{"compound": "TiIn₂Be", "space_group": "#225", "system": "(111) slab", "method": "ML-r2SCAN meta-GGA", "work function φ [eV]": 4.28}
{"compound": "In₀.₁₈₇₅Ga₀.₈₁₂₅As₀.₀₆₂₅Sb₀.₉₃₇₅/In₀.₅₆₂₅Al₀.₄₃₇₅As, strained to InAs (001)", "method": "ML-HSE06+SOC", "remark": "this method failed a lab check", "conduction band offset (second layer relative to the first layer) [eV]": -0.22}